# Properties predicted by machine learning

With ML-r2SCAN meta-GGA, we obtain for rhombohedral GaO2H (space group No. 160) a ΔEf of -1.7 eV/atom.

With ML-r²SCAN+rVV10 with HSE06 band edges, we obtain for F-43m BN(110) on Fm-3m SrSe(100), fit 2 a ΔEv (BN relative to SrSe) of -2.6 eV.

With ML-r2SCAN meta-GGA, we obtain for tetragonal MoTa4C5 (space group No. 87) a predicted E_gap of 0.0 eV.

Calculations on a (110)-oriented surface of orthorhombic VNbBaO6 (space group No. 26) with ML-r²SCAN+U+rVV10 yield an ionisation energy of 6.8 eV.

Calculations on tetragonal Pd2CuCo9 (space group No. 123) with ML-r2SCAN meta-GGA yield a bulk elastic modulus of 197 GPa.

Calculations on the (100) surface of ScGaN2 (space group Pnma) (from the bulk band edges) with ML-r2SCAN meta-GGA yield an ionisation energy of 5.1 eV.

Calculations on Fd-3m ScNi2(111) on a P63/mmc LiNbO2(0001) substrate with ML-r²SCAN+rVV10 with HSE06 band edges (remark: this method failed a lab check) yield an n-type SBH of 1.7 eV.

Calculations on monoclinic Co2Si2O7 (space group No. 12) with ML-r2SCAN meta-GGA yield an αV/3 at 300 K of 4 10⁻⁶/K.

With ML-HSE06 with spin–orbit coupling, we obtain for the Cd0.8125Mg0.1875S0.8125Te0.1875–In0.0625Al0.9375As0.25Sb0.75 heterointerface grown on InP(001) (remark: this method failed a lab check) a ΔEc (In0.0625Al0.9375As0.25Sb0.75 relative to Cd0.8125Mg0.1875S0.8125Te0.1875) of 0.8 eV.

Calculations on the HfTe2–1L MoTe2 interface with ML-r²SCAN+rVV10 with HSE06 band edges (remark: this method failed a lab check) yield an n-type SBH of 1.1 eV.

Calculations on Pmmn CuTe(001) on a Fm-3m Na2Te(110) substrate with ML-r²SCAN+rVV10 with HSE06 band edges (remark: this method failed a lab check) yield an n-type SBH of 2.1 eV.

With ML-r2SCAN meta-GGA, we obtain for rhombohedral NbNaS3 (space group No. 161) an ion-clamped dielectric constant (r²SCAN) of 10.

Calculations on monolayer SnS on PdTe2 with ML-r²SCAN+rVV10 with HSE06 band edges (remark: this method failed a lab check) yield an n-type SBH of 1.3 eV.

Calculations on NiCaSi2O6 clinopyroxene (at 300 K) with ML-r²SCAN+U yield an isotope-pure lattice thermal conductivity (LTC) of 8 W m⁻¹ K⁻¹.

With ML-r2SCAN meta-GGA, we obtain for monoclinic Al3AgTl2Ge3O12 (space group No. 9) (temperature: 300) an average LTC at 300 K excluding isotope scattering, from r2SCAN Boltzmann transport calculations of 0.8 W m⁻¹ K⁻¹.

With ML-HSE06 hybrid DFT, we obtain for orthorhombic GeLaAuTe3 (space group No. 62) a predicted E_gap of 0.8 eV.

With ML-r²SCAN+D3, we obtain for amorphous Sb18As6Se63Te13 (remark: a learned potential made the glass) a predicted gap without tail states of 1.1 eV.

With an ML model of the study of adsorption in HSE06 (starting from r²SCAN's structures), we obtain for a (001)-oriented surface of tetragonal Hf5Sb9 (space group No. 85) a HSE06 ΔE_ads(S) of -1.1 eV.

With ML-r²SCAN+rVV10 with HSE06 band edges, we obtain for the Zr(10-10)–1L antimonene interface (remark: this method failed a lab check) an n-type SBH of 1.2 eV.

With ML-r2SCAN meta-GGA, we obtain for monoclinic GaLiSi2O6 (space group No. 15) (remark: without LO-TO splitting) a highest Γ-point phonon frequency of 1077 cm⁻¹.

Calculations on a (010)-oriented surface of orthorhombic AlTeI (space group No. 29) with ML-r²SCAN+rVV10 yield an ionisation energy of 6.3 eV.

With ML-HSE06 hybrid DFT, we obtain for a (11-21)-oriented surface of hexagonal perovskite Ta4Ba5O15 (from the bulk band edges) an ionisation energy of 5.9 eV.

Calculations on monoclinic Nb2BaO6 (space group No. 12) with ML-r2SCAN meta-GGA yield an electronic dielectric constant of 3.9.

With ML-r2SCAN meta-GGA, we obtain for a (100)-oriented surface of orthorhombic Tc4In20Zn3UBa14 (space group No. 25) a work function Φ of 2.9 eV.

With ML-r2SCAN meta-GGA, we obtain for a dilute solid solution of rhodium in alpha-Cr an enthalpy of solution from the pure element of 0.2 eV.

With ML-r2SCAN meta-GGA, we obtain for a neutral oxygen vacancy (V(O)) in monoclinic TiGa2O2 (space group No. 10) (O-rich) a formation energy E_f of 5.0 eV.

Calculations on amorphous Si34S35Te31 with ML-r²SCAN+rVV10 (remark: a learned potential made the glass) yield a formation energy of -0.3 eV/atom.

With ML-r²SCAN+rVV10, we obtain for triclinic C15H13RbN2OS2 (space group No. 2) a bulk elastic modulus of 13 GPa.

With ML-HSE06 hybrid DFT, we obtain for tetragonal Os2Re2La3Ca3C2 (space group No. 139) a predicted E_gap of 0.0 eV.

With ML-r2SCAN meta-GGA, we obtain for amorphous Si0.93Ta0.07O1.689N0.23 (remark: a learned potential made the glass) a formation energy of -2.6 eV/atom.

With ML-r²SCAN+rVV10, we obtain for amorphous Zr88Mg12 oxide (remark: a learned potential made the glass) a formation energy of -3.6 eV/atom.

Calculations on triclinic Sn2As5 (space group No. 2) with ML-r2SCAN meta-GGA yield a bulk elastic modulus of 31 GPa.